{"formula": "LaBi3Te6", "sg": "P21/m", "case": "(10-2) surface", "xc": "ML-r2SCAN", "valence band maximum below the vacuum level [eV]": 5.04}
{"formula": "Li3GeSb3Te7(11-20) surface", "sg": "R3, rhombohedral", "xc": "ML-r2SCAN", "valence band maximum below the vacuum level [eV]": 5.06}
{"formula": "Sn2MoO4(1 0 0) surface", "sg": "Pbam, orthorhombic", "xc": "ML-r2SCAN+rVV10", "valence band maximum below the vacuum level [eV]": 4.51}
{"formula": "Sr3Ti3O6(BO3)2(2-1-13) surface", "sg": "P31m, trigonal", "xc": "ML-r2SCAN", "valence band maximum below the vacuum level [eV]": 5.91}
{"formula": "In3AlSb2As2(2 0 1) surface", "sg": "P2221, orthorhombic", "xc": "ML-r2SCAN+rVV10", "valence band maximum below the vacuum level [eV]": 4.99}
{"formula": "ZnSiN2(1 0 0) surface", "sg": "Pca21, orthorhombic", "xc": "ML-r2SCAN", "valence band maximum below the vacuum level [eV]": 5.64}
{"formula": "SmSbO4(1 0 0) surface", "sg": "P21/c, monoclinic", "xc": "ML-r2SCAN", "remark": "4f levels left out", "valence band maximum below the vacuum level [eV]": 5.96}
{"formula": "CaMnTc2O6", "sg": "P42/nmc", "case": "(101) surface", "xc": "ML-r2SCAN+U", "valence band maximum below the vacuum level [eV]": 4.20}
{"formula": "LiAl3P2S2", "sg": "P-4m2", "case": "(001) surface", "xc": "ML-r2SCAN", "valence band maximum below the vacuum level [eV]": 4.20}
{"formula": "RbCl5(1 0 0) surface", "sg": "P-1, triclinic", "xc": "ML-r2SCAN+rVV10", "valence band maximum below the vacuum level [eV]": 6.83}
{"formula": "AgBeLuO3(10-17) surface", "sg": "R3m, rhombohedral", "xc": "ML-r2SCAN", "valence band maximum below the vacuum level [eV]": 5.07}
{"formula": "ZnLa2O4(01-18) surface", "sg": "R-3m, rhombohedral", "xc": "ML-r2SCAN", "valence band maximum below the vacuum level [eV]": 4.89}
{"formula": "Cs2SiS3", "sg": "Cmcm", "case": "(010) surface", "xc": "ML-r2SCAN+rVV10", "valence band maximum below the vacuum level [eV]": 3.79}
{"formula": "Ag4Bi2O5(0 0 1) surface", "sg": "Pnna, orthorhombic", "xc": "ML-r2SCAN", "valence band maximum below the vacuum level [eV]": 5.02}
{"formula": "TmAgS2(1 1 0) surface", "sg": "P-421m, tetragonal", "xc": "ML-r2SCAN+rVV10", "remark": "4f levels left out", "valence band maximum below the vacuum level [eV]": 5.54}
{"formula": "Na2SiTe2S(2 0 -1) surface", "sg": "C2/m, monoclinic", "xc": "ML-r2SCAN+rVV10", "valence band maximum below the vacuum level [eV]": 4.85}